compound; method; remark; elastic modulus [GPa]
amorphous In43Sb23Zr19Se15; ML-r2SCAN+rVV10; a learned potential made the glass; 47.9
amorphous B67Al33 oxynitride with 50% N; ML-r2SCAN+rVV10; a learned potential made the glass; 118
a-W₆₃Mo₁₅Ni₁₅Si₇; ML-r²SCAN; "a learned potential made the glass; the modulus is about 15% above a fully relaxed glass's"; 210
non-crystalline Ca₀.₅₂Si₀.₄₈O₀.₈₈N₀.₄; ML-r2SCAN+rVV10; a learned potential made the glass; 94